# Surrogate-model predictions for real and hypothetical materials

AgSbP2S6 (P-1) by ML-r2SCAN+rVV10 -> rigidity modulus 15.3 GPa
(11-20) ordered Cs2Na0.6Li0.4Sb surface (P6_1) by ML-r2SCAN+rVV10 -> surface formation energy 0.30 J/m2
Au (Fm-3m), Cr in dilute solid solution by ML-r2SCAN meta-GGA -> dissolution energy from the elemental solute -0.25 eV
amorphous Si51Al37Sr12 oxide by ML-HSE06 hybrid DFT (remark: a learned potential made the glass) -> estimated E_gap (incl. tail states) 5.58 eV
amorphous Zr87B13 oxynitride with 11% N by ML-r2SCAN+rVV10 (remark: a learned potential made the glass) -> density 5.22 g/cm3
NbS2/ML GaTe contact by ML-r2SCAN+rVV10 with HSE06 band edges (remark: this method failed a lab check) -> n-type SBH 1.80 eV
In2CaTe4 (R-3m) by ML-HSE06 hybrid DFT -> estimated electronic band gap 0.68 eV
In0.4375Ga0.5625As0.6875P0.3125/AlAs (substrate: GaAs(001)) by ML-HSE06 with spin–orbit coupling (remark: this method failed a lab check) -> barrier height for holes going from In0.4375Ga0.5625As0.6875P0.3125 to AlAs 0.56 eV
(1 1 0) NbSrO3 surface (Pm-3m) by ML-r2SCAN+rVV10 -> surface formation energy 1.66 J/m2
(1 1 3) SnIn3Cu2 surface (Fmm2) by ML-r2SCAN meta-GGA -> surface formation energy 0.60 J/m2
Pd2Ge/SiGe(110) by ML-r2SCAN meta-GGA -> interface energy per unit area 0.73 J/m2
C36H30I2P2Pd (P-1) by ML-r2SCAN+rVV10 -> effective mass (holes) 12.2 mₑ